Surrogate-model predictions

Fm-3m LaS(100) on Pm-3m Ni3Si(110) / ML-r2SCAN+rVV10 / work of separation 2.59 J/m²
VRh3(110) [Pm-3m] with a CoPt(001) [P4/mmm] overlayer / ML-r2SCAN+rVV10 / work of separation 5.13 J/m²
Al3Sc(111) deposited on diamond-structured C(110) / ML-r2SCAN+rVV10 (remark: this method failed its lab check) / work of separation 4.01 J/m²
Pm-3m Sr3SnO(100) on P-43m Cu3TaTe4(100) / ML-r2SCAN+rVV10 (remark: this method failed a lab check: work of separation) / work of separation 1.21 J/m²
CoPt(001) [P4/mmm] with a Ta(100) [Im-3m] overlayer / ML-r2SCAN+rVV10 / work of separation 4.73 J/m²
C2/c Ta6S(001) on I4/mmm NbGa3(101) / ML-r2SCAN+rVV10 / work of separation 4.69 J/m²
RuSb2(010) [Pnnm] with a RuO2(110) [P4_2/mnm] overlayer / ML-r2SCAN+rVV10 (remark: this method failed a lab check: work of separation) / work of separation 1.55 J/m²
BaO(100) [Fm-3m] with an InN(10-10) [P6_3mc] overlayer / ML-r2SCAN+rVV10 / work of separation 0.96 J/m²